Predictions of a model fitted to DFT:

Q: What does ML-r2SCAN+rVV10 with HSE06 band edges give for La2O2S(01-11) (P-3m1) with a PdSe(100) (P42/mbc) overlayer?
A: The valence band discontinuity ΔEv (positive if higher in PdSe) is 0.73 eV.